Estimated by a model fitted to DFT

ML-r2SCAN+rVV10 run on tetragonal CuMnAs(001) grown on δ-Ni2Si(001) finished: ideal work of separation (W_sep) = 3.58 J m-2
ML-r2SCAN+rVV10 run on cubic Ge(110) grown on orthorhombic Sc2Te3(001) finished: ideal work of separation (W_sep) = 1.12 J m-2
ML-r2SCAN+rVV10 run on Hf(0001) on MoO3(100) (molybdite structure) (remark: this method failed a lab check: a work of adhesion's change between two substrates) finished: separation work = 4.98 J m-2
ML-r2SCAN+rVV10 run on tetragonal Hf3Ge2(111) grown on orthorhombic ScGe(001) finished: ideal work of separation (W_sep) = 2.79 J m-2
ML-r2SCAN+rVV10 run on cubic Co2MnGa(100) grown on cubic ZrIr3(100) finished: ideal work of separation (W_sep) = 6.6 J m-2
ML-r2SCAN+rVV10 run on R-3c Ga2O3(01-12) on R-3c Cr2O3(01-12) finished: ideal work of separation (W_sep) = 3.58 J m-2
ML-r2SCAN+rVV10 run on orthorhombic AlInN2(110) [wurtzite (10-10)] grown on PbFCl-type NdSF(001) finished: ideal work of separation (W_sep) = 0.99 J m-2
ML-r2SCAN+rVV10 run on hexagonal Cr2AlC(0001) grown on hexagonal Ta2AlC(0001) finished: ideal work of separation (W_sep) = 6.06 J m-2